Surrogate-model predictions

Within estimated r2SCAN+rVV10, Cmcm ScGe(010) on Pnma Co2Si(100) is found to have a separation work of 3.64 J/m^2.
Within estimated r2SCAN+rVV10, Ru<sub>5</sub>Si<sub>3</sub>(110) (Pbam) grown on TmIn<sub>3</sub>(110) (Pm-3m) is found to have a separation work of 3.13 J/m^2.
Within estimated r2SCAN+rVV10, Th(110) (Fm-3m) grown on Pd<sub>20</sub>Te<sub>7</sub>(11-20) (R-3) is found to have a separation work of 3.71 J/m^2.
Within estimated r2SCAN+rVV10, Fm-3m Pd(110) on P-43m Cu3TaS4(110) (remark: this method failed a lab check: work of separation) is found to have a separation work of 2.07 J/m^2.